At the ML-r2SCAN meta-GGA level, ScMg5P6 (P-3m1) shows an estimated bandgap of 0.00 eV.
According to ML-r2SCAN meta-GGA, Au3Ga6Al4Mg2 (C2/m) has an estimated bandgap of 0.00 eV.
According to ML-r2SCAN+U, Co26Ti2BaO36 (P-4n2) has an estimated bandgap of 0.98 eV.
According to ML-r2SCAN meta-GGA, Si4Ge2B3 (P2/c) has an estimated bandgap of 0.11 eV.
According to ML-r2SCAN meta-GGA, Rh4In2Zn2Y3 (Immm) has an estimated bandgap of 0.00 eV.
According to ML-r2SCAN+U, Zr4Cu3CaO12 (Im-3) has an estimated bandgap of 2.32 eV.
According to ML-r2SCAN+rVV10, PtAg4CuCs4 (Pmm2) has an estimated bandgap of 0.00 eV.
According to ML-r2SCAN meta-GGA, SbCrAsO6 (P-31c) has an estimated bandgap of 0.59 eV.
According to ML-r2SCAN meta-GGA, SnGeOTe (R-3m) has an estimated bandgap of 0.00 eV.
At the ML-r2SCAN meta-GGA level, Ga4NiSr (P63/mmc) shows an estimated bandgap of 0.00 eV.
At the ML-r2SCAN meta-GGA level, Ga7Sc (Fm-3m) shows an estimated bandgap of 0.00 eV.
At the ML-r2SCAN meta-GGA level, Hf2K5F13 (P-1) shows an estimated bandgap of 7.45 eV.